Estimated by a model fitted to DFT

When P-6m2 WC(11-20) on R-3m Th3N4(0001) is calculated with ML-estimated r2SCAN+rVV10 (remark: this method failed a lab check: work of separation), the interfacial work of separation is 2.62 J m⁻². When Ta2AlC(0001) deposited on LaS(100) is calculated with ML-estimated r2SCAN+rVV10, the interfacial work of separation is 2.15 J m⁻².